Estimated by a model fitted to DFT

- diamond cubic silicon (Fd3̄m, #227), Oᵢ–Mnᵢ complex: ML-estimated HSE06 hybrid DFT (remark: shallow levels aren't counted) (+2/+1) CTL above the VBM 0.2 eV
- cubic diamond (carbon), S_C–Bi_C complex: ML-estimated HSE06 hybrid DFT (remark: shallow levels aren't counted) (+1/0) CTL above the VBM 3.59 eV
- 4H-SiC (P63mc), vanadium (V, which isn't a vacancy) on Si's site next to vanadium (V, which isn't a vacancy) on Si's site: estimated HSE06 hybrid DFT (remark: shallow levels aren't counted) acceptor ionization energy (0/-1) 2.03 eV
- m-hafnia, Liᵢ–P_Hf complex: estimated HSE06 hybrid DFT (remark: shallow levels aren't counted) (+2/0) CTL above the VBM 3.81 eV
- 2H-WSe2 (P63/mmc), interstitial N next to interstitial Na: estimated HSE06 hybrid DFT (remark: shallow levels aren't counted) (+1/0) CTL above the VBM 0.43 eV
- bixbyite indium(III) oxide, Ga_In–Ca_In complex: surrogate HSE06 hybrid DFT (remark: shallow levels aren't counted) acceptor ionization energy (0/-1) 0.9 eV
- β-silicon nitride, Oᵢ–As_Si complex: estimated HSE06 hybrid DFT (remark: shallow levels aren't counted) (-1/-3) CTL above the VBM 4.58 eV
- zinc-blende GaAs (F-43m), F on As's site next to In on Ga's site: surrogate HSE06 hybrid DFT (remark: shallow levels aren't counted) (+2/0) CTL above the VBM 0.6 eV